formula	theory	remark	n-type Schottky barrier height [eV]
YPb₂ in contact with 4H-SiC (0001̄)	ML-r2SCAN with HSE06 band edges	this method failed a lab check	2.1
TaIr in contact with c-BN (110)	ML-r2SCAN with HSE06 band edges	this method failed a lab check	3.1
Ca₂In in contact with ZnO (0001̄)	ML-r2SCAN with HSE06 band edges	this method failed a lab check	0.0
Sr₅Ge₃ in contact with BeTe (110)	ML-r2SCAN with HSE06 band edges	this method failed a lab check	1.3
Ni₃B in contact with AlGaAs₂ (001)	ML-r2SCAN with HSE06 band edges	this method failed a lab check	0.9
PtBi₂ in contact with AlSb (001)	ML-r2SCAN with HSE06 band edges	this method failed a lab check	1.0
Fe₃Pt in contact with SiGe (110)	ML-r2SCAN with HSE06 band edges	this method failed a lab check	0.7
RuB₂ in contact with Ge (111)	ML-r2SCAN with HSE06 band edges	this method failed a lab check	0.6
PtSn on β-Ga2O3(001)	ML-r2SCAN with HSE06 band edges	this method failed a lab check	1.0
Pd₃B in contact with GaN (0001̄)	ML-r2SCAN with HSE06 band edges	this method failed a lab check	0.8
NiB in contact with ZnO (101̄0)	ML-r2SCAN with HSE06 band edges	this method failed a lab check	-0.1
TaSn2 on c-BN(001)	ML-r2SCAN with HSE06 band edges	this method failed a lab check	3.0
NbB₂ in contact with AlN (101̄0)	ML-r2SCAN with HSE06 band edges	this method failed a lab check	2.5
ZrOs on ZnO(0001)	ML-r2SCAN with HSE06 band edges	this method failed a lab check	-0.7
LaZn on GaN(0001)	ML-r2SCAN with HSE06 band edges	this method failed a lab check	0.7
Y₂C in contact with 6H-SiC (0001̄)	ML-r2SCAN with HSE06 band edges	this method failed a lab check	2.2